Estimated by a model fitted to DFT

B20 PdGa(110) on a hcp Os(0001) substrate by ML-predicted r2SCAN+rVV10 -> W_sep 3.79 J m-2
α-Ta(100) on an orthorhombic CaAg(111) substrate by ML-predicted r2SCAN+rVV10 -> W_sep 2.13 J m-2
rhombohedral As(0001) on a tetragonal CuGaSe2(110) substrate by ML-predicted r2SCAN+rVV10 (remark: this method failed a lab check: work of separation) -> W_sep 0.26 J m-2
Pnna BiTaO4(010) on P63/mmc InGaO3(0001) by ML-predicted r2SCAN+rVV10 -> W_sep 1.01 J m-2
P63/mmc Ho(0001) on Fd-3m MgCu2(111) by ML-predicted r2SCAN+rVV10 -> W_sep 3.16 J m-2
I4/mmm In(110) on P21/m ZrTe3(001) by ML-predicted r2SCAN+rVV10 -> W_sep 0.57 J m-2
cubic RbCl(100) on a monoclinic Ga2Se3(010) substrate by ML-predicted r2SCAN+rVV10 -> W_sep 0.29 J m-2
M-LiTa3O8(110) on an orthorhombic Ca2SiO4(010) substrate by ML-predicted r2SCAN+rVV10 -> W_sep 0.96 J m-2
P4/mcc NbTe4(110) on P-6m2 MoP(10-10) by ML-predicted r2SCAN+rVV10 -> W_sep 0.57 J m-2
P-6m2 TaN(10-10) on P63/mmc K3As(10-11) by ML-predicted r2SCAN+rVV10 (remark: this method failed a lab check: work of separation) -> W_sep 0.79 J m-2
tetragonal PbTiO3(100) on an orthorhombic Au2O3(110) substrate by ML-predicted r2SCAN+rVV10 -> W_sep 2.1 J m-2
bcc K(110) on a cubic BaF2(111) substrate by ML-predicted r2SCAN+rVV10 (remark: this method failed a lab check: work of separation) -> W_sep 0.25 J m-2
P63/mmc Ti2AlN(0001) on Immm K2PtS2(011) by ML-predicted r2SCAN+rVV10 (remark: this method failed a lab check: work of separation) -> W_sep 1.77 J m-2
perovskite PrScO3(001) on a tetragonal SnO2(100) substrate by ML-predicted r2SCAN+rVV10 -> W_sep 2.22 J m-2
cubic Sc3InN(110) on a hexagonal NbB2(10-11) substrate by ML-predicted r2SCAN+rVV10 -> W_sep 2.6 J m-2
P-62m Pd2Ge(11-21) on I4/mcm Mo2B(101) by ML-predicted r2SCAN+rVV10 -> W_sep 3.46 J m-2
orthorhombic IrGe(001) on a tetragonal ZnGa2Se4(100) substrate by ML-predicted r2SCAN+rVV10 (remark: this method failed a lab check: work of separation) -> W_sep 1.02 J m-2
cubic V3Sn(111) on a tetragonal YPO4(100) substrate by ML-predicted r2SCAN+rVV10 (remark: this method failed a lab check: work of separation) -> W_sep 1.32 J m-2
hexagonal Y5Ge3(10-10) on a WC-type MoP(10-10) substrate by ML-predicted r2SCAN+rVV10 -> W_sep 3.15 J m-2
cubic HfN(100) on a hexagonal Tb(0001) substrate by ML-predicted r2SCAN+rVV10 -> W_sep 2.62 J m-2
Fm-3m K2Te(110) on P-1 Nb2Se9(001) by ML-predicted r2SCAN+rVV10 -> W_sep 0.36 J m-2
1T-PdTe2(0001) on a tetragonal WSi2(110) substrate by ML-predicted r2SCAN+rVV10 -> W_sep 1.46 J m-2
hexagonal Nb2GaC(10-10) on an orthorhombic BaCl2(100) substrate by ML-predicted r2SCAN+rVV10 (remark: this method failed a lab check: work of separation) -> W_sep 0.58 J m-2
hexagonal YB2(10-11) on a rhombohedral Ba2PCl(0001) substrate by ML-predicted r2SCAN+rVV10 (remark: this method failed a lab check: work of separation) -> W_sep 0.62 J m-2